Task: estimate the ML-r²SCAN result for a dilute Sn solute in bcc Nb.
Answer: heat of solution from its element -0.80 eV

Task: estimate the ML-r2SCAN with HSE06 band edges result for the interface between TaNi₂Ga and N-terminated diamond(100) (remark: this method failed a lab check).
Answer: electron barrier 3.45 eV

Task: estimate the ML-r²SCAN result for BaZn₆Al₂ (104) (P4/mmm).
Answer: work function 3.66 eV

Task: estimate the ML-r²SCAN result for Y₆In₂Ga (11-21) (P-62m).
Answer: work function 3.43 eV

Task: estimate the ML-r2SCAN+rVV10 with HSE06 band edges result for Ca₃PN(110) contacted by TiRu(110) (remark: this method failed a lab check).
Answer: electron barrier 1.23 eV

Task: estimate the ML-r²SCAN result for Ge and Si on each other's sites in ordered HfGe₁.₅Si₀.₅ (Pmma) (charge: 0).
Answer: energy to exchange two nearby atoms -0.02 eV

Task: estimate the ML-HSE06 result for glassy Al₀.₅₂Mg₀.₄₈O₀.₆₄N₀.₄₁ (remark: a learned potential made the glass).
Answer: predicted gap with tail states 3.30 eV

Task: estimate the ML-r2SCAN+rVV10 result for La₃AgSiTe₇ (P6₃) (300 K).
Answer: isotopically pure lattice thermal conductivity 1.22 W/(m K)